According to ML-r2SCAN, Hf₄H in P3m1 has a formation energy of -0.16 eV per atom.
At the ML-r²SCAN with HSE06 band edges level, Dy substituting for Mg in Mg₂As₂O₇ (magnesium diarsenate) in P1̄ (Δμ at the growth limit of lowest defect ΔHf) (remark: further charges may be stable) shows a formation energy with Fermi level in mid gap of 0.60 eV.
At the ML-HSE06 level, BaSrZrO₆ in P2₁/c shows an electronic permittivity of 3.27.
At the ML-r²SCAN with HSE06 band edges level, divanadium hydride on gallium antimonide (001) (remark: this method failed a lab check) shows an electron barrier of 0.39 eV.
According to ML-r2SCAN, HfPdTiAu in I4̄m2 has a bulk modulus of 156 GPa.
According to ML-r²SCAN+rVV10 with HSE06 band edges, Cmcm SnSe(010) on Pnma CaZrO3(100), fit 2 has a valence offset (film less substrate) of 3.60 eV.
According to ML-r²SCAN+rVV10 with HSE06 band edges, the cobalt disilicide (110)/ML tin monoxide junction (remark: this method failed a lab check) has an electron barrier of 1.59 eV.
According to ML-r2SCAN, RbTaB₂O₆ in Pmn2₁ has a hole mass of 2.74 m_e.
According to ML-HSE06 + spin-orbit coupling, the interface of AlAs₀.₈₁₂₅Sb₀.₁₈₇₅ with Cd₀.₀₆₂₅Mg₀.₉₃₇₅S₀.₆₈₇₅Se₀.₃₁₂₅ on In₀.₀₆₂₅Ga₀.₉₃₇₅As(001) (remark: this method failed a lab check) has an electron barrier from the first layer into the second of 0.07 eV.
According to ML-HSE06 + spin-orbit coupling, the interface of In₀.₂₅Ga₀.₇₅As with In₀.₆₈₇₅Ga₀.₃₁₂₅As on Ge(001) (remark: this method failed a lab check) has an electron barrier from the first layer into the second of -0.26 eV.
At the ML-r2SCAN level, a neutral N-site vacancy in Eu₃VN₃ in Cmcm (N-rich regime) shows a formation energy of 3.25 eV.
According to ML-r2SCAN, Y₃Co₄P₄ in Immm has a shear modulus of 96 GPa.
At the ML-r²SCAN+U level, SmMn₆CrSe₄O₂₁ in P3̄1c shows a hole mass of 9.9 m_e.
According to ML-r²SCAN+rVV10 on a learned potential's paths, Hf vacancy diffusion in Hf₂TiO₆ in Pca2₁ (ion charge: 3, path: the easiest) has a migration barrier of 2.80 eV.
According to ML-r2SCAN, a (1 0 1) slab of V₂₁O₈ in I4/m has a work function of 3.73 eV.
At the ML-r²SCAN+rVV10 with HSE06 band edges level, orthorhombic MgTe₂O₅(010)/trigonal MgAl₂C₂(0001) shows a valence offset (film less substrate) of -1.44 eV.
At the ML-HSE06 + spin-orbit coupling level, the interface of gallium antimonide with In₀.₁₂₅Al₀.₅₆₂₅Ga₀.₃₁₂₅Sb on GaSb(001) (remark: this method failed a lab check) shows an electron barrier from the first layer into the second of 0.43 eV.
At the ML-r2SCAN level, Au₃Pt on top of amorphous zirconia (remark: a learned potential made the glass) shows a unrelaxed work of separation of 0.69 J/m².
According to ML-r²SCAN with HSE06 band edges, In substituting for O in Lu₂MgTiO₆ in P2₁/c (Δμ at the growth limit of lowest defect ΔHf) (remark: further charges may be stable) has a formation energy with Fermi level in mid gap of 3.32 eV.
At the ML-r²SCAN+rVV10 with HSE06 band edges level, cubic potassium oxide (111)/cubic silicon(110) shows a valence offset (film less substrate) of -0.25 eV.
At the ML-r²SCAN+rVV10 level, a-Si₂₈.₇W₄.₃O₆₀.₃N₆.₇ (remark: a learned potential made the glass) shows a Young's modulus of 73 GPa.
At the ML-r2SCAN level, a-Fe₁₂Cu₈Si₈₀ (at.%) (remark: a learned potential made the glass) shows a density of 4.19 g/cm³.
According to ML-r2SCAN, LiCoTi₂O₆ in Cm (temperature: 300) has a mean lattice thermal conductivity with one isotope of each element at 300 K by the Boltzmann equation in r2SCAN of 11.5 W/(m K).
At the ML-HSE06 level, BaY₂Se₃ in P3̄m1 shows an estimated band gap of 0.00 eV.
At the ML-r2SCAN level, Ta₈SbBi in P4₂/mmc shows a shear modulus of 60 GPa.
According to ML-r²SCAN+rVV10, cubic ScPdSb(100) deposited on cubic aluminum arsenide (110) (remark: this method failed a lab check) has a work of separation of 1.04 J/m².
According to ML-r2SCAN, La₇MgSi₂₀Ni₁₂ in P1 has an estimated band gap of 0.00 eV.
According to ML-r2SCAN, Ba₆Ho₂Mg₃AlCo₁₄Ge₁₂ in Cmcm has a formation energy of -0.37 eV per atom.
According to ML-r²SCAN+rVV10, C28H26Si2 in P-1 has a formation energy of 0.01 eV per atom.
At the ML-r²SCAN+rVV10 level, C₇H₈N₂ in I4̄ shows a hole mass of 6.6 m_e.
According to ML-HSE06, AgGeOP in Pmc2₁ has a formation energy of -0.50 eV per atom.
At the ML-r²SCAN+rVV10 with HSE06 band edges level, rhombohedral lithium niobate (112̄0) covered by orthorhombic Zr₃AlN(001) (remark: this method failed a lab check) shows an electron barrier of 0.54 eV.